formula & functional & remark & valence band offset (GaP relative to Si$_{0.5625}$Ge$_{0.4375}$) [eV] \\
\hline
GaP/Si$_{1-x}$Ge$_{x}$ (x = 0.4375) heterostructure, coherently strained to (001)-oriented Si & ML-HSE06 + spin-orbit coupling & this method failed a lab check & -0.6 \\